Throughout this document, values are a machine-learned model's estimates of what the named functional would produce, not calculations or measurements. Some random noise has been added.

Evaluating the work of separation (relaxed separated slabs minus the joined interface, per unit area, with the impurity on its preferred side) for the Ni(001)/Pd-terminated PdCoO2(0001) (delafossite structure) stack with O at an areal density of 5.2 nm^-2 between the layers (remark: not checked against measurements) with ML-estimated r²SCAN gives about 2.9 J/m².
According to ML-estimated r²SCAN, the relaxed work of adhesion for the Sb(0001)/TiSi(210) (FeB structure) junction incorporating 2.7 Ti atoms per square nanometre (remark: not checked against measurements) equals 1.04 J/m².
For the relaxed separation work (lower of the values for leaving the impurity on the film or on the substrate) for a layer of Na(110) on a substrate of SrF2(111) (fluorite structure) with 2/3 ML of H sandwiched between them (remark: this method failed a lab check: a work of adhesion's change between two substrates), the ML-estimated r2SCAN+rVV10 value is 0.64 J/m².
Modelling MoO2(010) (tugarinovite structure) coated with Ru(0001), with S at 8.7 atoms per nm² at the boundary (remark: this method has passed no lab check, and failed one on pairs that react) with ML-estimated r2SCAN+rVV10, one finds that the work of separation is about 0.25 J/m².
Modelling the Pd(001)/RuO2(101) (rutile structure) interface with an amount of B equivalent to 0.90 ML (remark: this method has passed no lab check, and failed one on pairs that react) with ML-estimated r2SCAN+rVV10, one finds that the relaxed separation work (lower of the values for leaving the impurity on the film or on the substrate) is 3.1 J/m².
Checked the ML-estimated r²SCAN interfacial work of separation (both surfaces relaxed, impurity retained by the one that binds it more strongly) for the In(101)/B-terminated VB2(0001) (aluminium diboride structure) junction incorporating P at 8.6 atoms per nm² (remark: not checked against measurements) and got 0.51 J/m².
At the ML-estimated r2SCAN+rVV10 level, the separation energy per unit area (after relaxation, impurity kept on the side that minimizes the energy) for Sr(111)/W2B(101) (CuAl2 structure) with 9.0e14 B atoms per square centimetre between film and substrate (remark: this method has passed no lab check, and failed one on pairs that react) is 3.09 J/m².
We report the ML-estimated r²SCAN work of separation after relaxation for ZnO(10-10) (wurtzite structure) coated with Li(110), with H at 5.0 atoms per nm² at the boundary (remark: not checked against measurements) as 1.77 J/m².
At the ML-estimated r²SCAN level, the interfacial work of separation (both surfaces relaxed, impurity retained by the one that binds it more strongly) for a film of AgMg(110) on MoB(112) (α-MoB structure) with C at a coverage of 1/2 ML at the interface (remark: not checked against measurements) is 1.9 J/m².
Q: What is the ML-estimated r2SCAN+rVV10 relaxed separation energy per unit area for a film of Ag(111) on Ti2N(101) (anti-rutile structure) with 5.3 atoms/nm² of H at the interface (remark: this method has passed no lab check, and failed one on pairs that react)? A: about 1.8 J/m².
Entry for an overlayer of Au(111) on SnO2(110) (rutile structure) with an amount of B equivalent to 1.00 ML at the buried interface (remark: not checked against measurements): ML-estimated r²SCAN relaxed work of separation (impurity left on the energetically preferred surface) = 1.4 J/m².
